Rough figures, taken from calculations and perturbed at random.

As for the Be(i)–Sc(Ga) complex in hexagonal GaN, the association energy (neutral defects, energy released on pairing) with approximate HSE06 comes out at 0.35 eV.
For vacancy-assisted diffusion of substitutional N on Si sites in 4H-SiC (2- charge state, unpaired electrons: 1), the approximate r2SCAN energy at the top of the highest solute-atom jump is 4.0 eV.
The short answer is that the approximate r2SCAN energy at the top of the highest solute-atom jump for vacancy-assisted diffusion of substitutional Pt on Co sites in hcp Co is 1.53 eV.
The approximate HSE06 association energy (neutral defects, energy released on pairing) for the Sn(Ga)–Si(Ga) complex in InGaZnO4 (P2/m, an ordered alloy) is about -0.18 eV.
The entry for the Ga0.0625In0.9375As/In0.3125Al0.25Ga0.4375As0.3125Sb0.6875 heterojunction, strained to In0.9375Al0.0625As (001) records the approximate HSE06 with spin–orbit coupling hole barrier from the first layer into the second layer as about -0.5 eV.
For the metastable (−2/−3) charge transition level above the VBM of the La(Zr)–C(O) complex in baddeleyite (ZrO2), approximate r2SCAN yields about 2.3 eV.
With approximate HSE06, the (+1/0) charge transition level below the CBM for the Y(Hf)–Ta(Hf) complex in HfZrO4 (Pc, an ordered alloy) is about 5.47 eV.
Next is In0.5625Al0.4375As0.6875Sb0.3125/In0.25Al0.125Ga0.625As0.1875Sb0.8125 on InAs(110), where approximate HSE06 with spin–orbit coupling puts the electron barrier from the first layer into the second layer at about 0.31 eV.
The predicted solute-vacancy binding energy (positive = attractive) for vacancy-assisted diffusion of substitutional Ag on Mo sites in bcc Mo, using approximate r2SCAN, is 0.49 eV.
We consider P on N's site next to Si on Ga's site in wurtzite GaN (P63mc), for which the approximate r2SCAN ΔE relative to the closest pair (lowest found, q = +1, d = 4.54 Å) is about -0.16 eV.
Next is single-layer MoSSe (Se side down) on a Sb(01-12) electrode, where approximate r2SCAN+rVV10 puts the unrelaxed work of separation W_sep at 0.74 J/m².
For migration of the Hf interstitial in zincblende GaP (neutral charge state, unpaired electrons: 2), approximate r2SCAN gives the three-dimensional migration energy as 0.96 eV.
The ΔE relative to the closest pair (lowest found, q = 0, d = 3.53 Å) for the Mg(Ga)–Cl(O) complex in β-Ga2O3 (C2/m), according to approximate r2SCAN, is 0.2 eV.
Going by approximate r2SCAN, the ΔE relative to the closest pair (lowest found, q = -3, d = 5.67 Å) for the v(Zn)–Li(Zn) complex in cubic ZnSe (remark: Li_Zn–v_Zn can rearrange into a lower defect) should be about -0.3 eV.
We report the approximate r2SCAN (0/−2) charge transition level above the VBM for the N(i)–O(N) complex in w-AlN (remark: O_N–N_i(-2) has rearranged away from the named sites) as about 2.6 eV.
With approximate PBE0, the (+3/+1) charge transition level above the VBM for the N(O)–F(O) complex in InGaZnO4 (P2/m, an ordered alloy) is 1.09 eV.
